Surrogate-model predictions for possibly hypothetical materials (not simulated directly):

In0.1875Al0.6875Ga0.125N/Ga0.0625Al0.9375N heterostructure, pseudomorphic on Mg0.3125Zn0.6875O(10−10) by ML-HSE06 with spin–orbit coupling (remark: this method failed a lab check) -> VBM of the first layer relative to the second layer 0.23 eV
In0.375Ga0.625As0.4375P0.5625/In0.75Al0.25P heterostructure, pseudomorphic on AlP0.875Sb0.125(110) by ML-HSE06 with spin–orbit coupling (remark: this method failed a lab check) -> VBM of the first layer relative to the second layer 0.32 eV
ZnSe0.375S0.625/In0.5Al0.1875Ga0.3125P heterostructure, pseudomorphic on Zn0.9375Cd0.0625S(110) by ML-HSE06 with spin–orbit coupling (remark: this method failed a lab check) -> VBM of the first layer relative to the second layer -0.91 eV
Al0.8125In0.1875N/AlN heterostructure, pseudomorphic on Al0.1875Ga0.8125N(0001) by ML-HSE06 with spin–orbit coupling (remark: this method failed a lab check) -> VBM of the first layer relative to the second layer 0.23 eV
Al0.5In0.5P/GaP heterostructure, pseudomorphic on GaAs0.9375Sb0.0625(001) by ML-HSE06 with spin–orbit coupling (remark: this method failed a lab check) -> VBM of the first layer relative to the second layer -0.50 eV
In0.4375Al0.5625As0.375Sb0.625/AlAs0.3125Sb0.6875 on GaAs0.375Sb0.625(001) by ML-HSE06 with spin–orbit coupling (remark: this method failed a lab check) -> VBM of the first layer relative to the second layer 0.27 eV
In0.5625Ga0.4375As0.375P0.625/In0.4375Al0.1875Ga0.375As heterostructure, pseudomorphic on GaSb(110) by ML-HSE06 with spin–orbit coupling (remark: this method failed a lab check) -> VBM of the first layer relative to the second layer -0.06 eV
Ga0.25In0.75As/Al0.5In0.5As heterostructure, pseudomorphic on InP(110) by ML-HSE06 with spin–orbit coupling (remark: this method failed a lab check) -> VBM of the first layer relative to the second layer 0.36 eV
Al0.75Ga0.25As0.9375P0.0625/Ga0.1875Al0.8125As heterostructure, pseudomorphic on InP(110) by ML-HSE06 with spin–orbit coupling (remark: this method failed a lab check) -> VBM of the first layer relative to the second layer 0.03 eV
Ge0.8125Si0.1875/Si0.46875Ge0.40625Sn0.125 heterostructure, pseudomorphic on Ge(110) by ML-HSE06 with spin–orbit coupling (remark: this method failed a lab check) -> VBM of the first layer relative to the second layer 0.06 eV
Al0.125Ga0.875As0.375Sb0.625/Sn0.125Ge0.875 heterostructure, pseudomorphic on Ge(001) by ML-HSE06 with spin–orbit coupling (remark: this method failed a lab check) -> VBM of the first layer relative to the second layer -0.13 eV
Ga0.0625In0.9375As/In0.375Al0.125Ga0.5As heterostructure, pseudomorphic on GaSb(110) by ML-HSE06 with spin–orbit coupling (remark: this method failed a lab check) -> VBM of the first layer relative to the second layer -0.10 eV
Hg0.125Cd0.875Se/Zn0.25Mg0.75Se0.0625Te0.9375 on GaSb(110) by ML-HSE06 with spin–orbit coupling (remark: this method failed a lab check) -> VBM of the first layer relative to the second layer -0.31 eV
In0.125Ga0.875As0.3125Sb0.6875/Al0.3125Ga0.6875As0.4375Sb0.5625 heterostructure, pseudomorphic on Al0.8125Ga0.1875P(110) by ML-HSE06 with spin–orbit coupling (remark: this method failed a lab check) -> VBM of the first layer relative to the second layer 0.36 eV
GaSb0.5As0.5/In0.3125Ga0.6875As0.3125Sb0.6875 heterostructure, pseudomorphic on InP(001) by ML-HSE06 with spin–orbit coupling (remark: this method failed a lab check) -> VBM of the first layer relative to the second layer -0.32 eV
MgTe0.625Se0.375/Mg0.25Zn0.75Te heterostructure, pseudomorphic on Zn0.625Cd0.375Te(001) by ML-HSE06 with spin–orbit coupling (remark: this method failed a lab check) -> VBM of the first layer relative to the second layer -0.73 eV
Ga0.0625Al0.9375As/Zn0.375Mg0.625S0.5Se0.3125Te0.1875 heterostructure, pseudomorphic on GaAs(001) by ML-HSE06 with spin–orbit coupling (remark: this method failed a lab check) -> VBM of the first layer relative to the second layer 0.70 eV
GaSb/In0.8125Al0.0625Ga0.125As heterostructure, pseudomorphic on InAs0.875P0.125(001) by ML-HSE06 with spin–orbit coupling (remark: this method failed a lab check) -> VBM of the first layer relative to the second layer 0.63 eV
InAs/GaSb0.75As0.25 heterostructure, pseudomorphic on InAs0.5P0.5(001) by ML-HSE06 with spin–orbit coupling (remark: this method failed a lab check) -> VBM of the first layer relative to the second layer -0.45 eV
AlP/ZnTe0.0625Se0.9375 heterostructure, pseudomorphic on GaAs(001) by ML-HSE06 with spin–orbit coupling (remark: this method failed a lab check) -> VBM of the first layer relative to the second layer -0.07 eV
GaAs/In0.4375Ga0.5625As0.6875P0.3125 heterostructure, pseudomorphic on GaAs(001) by ML-HSE06 with spin–orbit coupling (remark: this method failed a lab check) -> VBM of the first layer relative to the second layer 0.00 eV
InP/Al0.75Ga0.25As0.5Sb0.5 heterostructure, pseudomorphic on GaAs(001) by ML-HSE06 with spin–orbit coupling (remark: this method failed a lab check) -> VBM of the first layer relative to the second layer -0.63 eV
Zn0.1875Cd0.125Mg0.6875S/MgSe0.0625S0.9375 heterostructure, pseudomorphic on MgS(001) by ML-HSE06 with spin–orbit coupling (remark: this method failed a lab check) -> VBM of the first layer relative to the second layer 0.22 eV
In0.25Ga0.75As0.25Sb0.75/AlSb0.5As0.5 heterostructure, pseudomorphic on ZnS0.25Te0.75(110) by ML-HSE06 with spin–orbit coupling (remark: this method failed a lab check) -> VBM of the first layer relative to the second layer 0.81 eV
Ga0.375In0.625As/Al0.6875Ga0.3125As0.3125Sb0.6875 heterostructure, pseudomorphic on InP(110) by ML-HSE06 with spin–orbit coupling (remark: this method failed a lab check) -> VBM of the first layer relative to the second layer -0.29 eV
Mg0.375Cd0.625Te/Mg0.75Hg0.25Te heterostructure, pseudomorphic on InSb(001) by ML-HSE06 with spin–orbit coupling (remark: this method failed a lab check) -> VBM of the first layer relative to the second layer 0.07 eV
Ga0.8125Al0.1875Sb/Mg0.375Cd0.625S heterostructure, pseudomorphic on InP(001) by ML-HSE06 with spin–orbit coupling (remark: this method failed a lab check) -> VBM of the first layer relative to the second layer 2.41 eV
Zn0.0625Cd0.75Mg0.1875S/Sn0.03125Ge0.96875 heterostructure, pseudomorphic on Si0.03125Ge0.96875(001) by ML-HSE06 with spin–orbit coupling (remark: this method failed a lab check) -> VBM of the first layer relative to the second layer -2.07 eV
In0.125Ga0.875As0.1875Sb0.8125/Si heterostructure, pseudomorphic on Ge(001) by ML-HSE06 with spin–orbit coupling (remark: this method failed a lab check) -> VBM of the first layer relative to the second layer 1.00 eV
InAs/In0.625Al0.375As0.6875Sb0.3125 on InAs(110) by ML-HSE06 with spin–orbit coupling (remark: this method failed a lab check) -> VBM of the first layer relative to the second layer -0.14 eV
Hg0.25Mg0.75Se0.8125Te0.1875/In0.375Ga0.625As0.8125Sb0.1875 on GaSb(001) by ML-HSE06 with spin–orbit coupling (remark: this method failed a lab check) -> VBM of the first layer relative to the second layer -1.17 eV
AlP0.25As0.75/Ga0.375In0.625As heterostructure, pseudomorphic on GaAs(001) by ML-HSE06 with spin–orbit coupling (remark: this method failed a lab check) -> VBM of the first layer relative to the second layer -0.87 eV